{"formula": "Sn₃SiO₅", "sg": "No. 62", "xc": "ML-HSE06", "estimated least direct gap [eV]": 2.61}
{"formula": "HfCuAuGe", "sg": "No. 216", "xc": "ML-r2SCAN", "elastic constant (C12) [GPa]": 140}